Machine-learning estimates, not calculations

{"compound": "2H-tungsten diselenide", "system": "W-site Nb complexed with W-site Re (Nb_W–Re_W)", "method": "estimated DFT-HSE06", "binding energy of the complex (positive = bound) for EF at the CBM [eV]": -0.04}
{"compound": "3C-silicon carbide", "space_group": "F-43m, no. 216", "system": "vacancy-mediated Cr diffusion on the C sublattice, +1 charge state", "method": "surrogate DFT-r2SCAN", "migration barrier [eV]": 5.99}